Surrogate-model predictions for possibly hypothetical materials.

formula; symmetry; method; result
BeCaGe; P4/nmm, no. 129; ML-HSE06; predicted VBM–CBM gap 0.00 eV
Ga4CaBaO8; Imm2, no. 44; ML-r²SCAN; static k value 11.5